These calculated values have been blurred a little, so none is exact

{"formula": "m-HfO2", "case": "pair made of the O vacancy and a Sc-for-Hf substitution", "xc": "approximate HSE06", "donor level (1+/0) above Ev [eV]": 3.97}